Formula & Theory & Remark & Electron barrier [eV] \\
\hline
P-31m Ta$_{2}$N (10-10)/Cmcm BaCu$_{4}$S$_{3}$ (011) interface & ML-r2SCAN+rVV10 with HSE06 band edges & this method failed a lab check & 0.10 \\
P2$_{1}$/c MoO$_{2}$ (010)/Pna2$_{1}$ BeSiN$_{2}$ (100) interface & ML-r2SCAN+rVV10 with HSE06 band edges & this method failed a lab check & 4.07 \\
P6$_{3}$/mmc TaS$_{2}$ (0001)/I-42d CuGaSe$_{2}$ (110) interface & ML-r2SCAN+rVV10 with HSE06 band edges & this method failed a lab check & 0.94 \\
I4/mmm La$_{2}$BiO$_{2}$ (103)/P2$_{1}$/c HfO$_{2}$ (11-1) interface & ML-r2SCAN+rVV10 with HSE06 band edges & this method failed a lab check & 1.51 \\
P6/mmm YSi$_{2}$ (11-20)/P4/nmm LaCuOS (001) interface & ML-r2SCAN+rVV10 with HSE06 band edges & this method failed a lab check & 1.83 \\
Fm-3m Au (100)/Fddd RuGa$_{2}$ (010) interface & ML-r2SCAN+rVV10 with HSE06 band edges & this method failed a lab check & 0.85 \\
P-3m1 TiTe$_{2}$ (0001)/Pnma YScO$_{3}$ (001) interface & ML-r2SCAN+rVV10 with HSE06 band edges & this method failed a lab check & 4.74 \\
I4/mmm TiAl$_{3}$ (001)/P6$_{3}$22 BaAl$_{2}$O$_{4}$ (0001) interface & ML-r2SCAN+rVV10 with HSE06 band edges & this method failed a lab check & 1.15 \\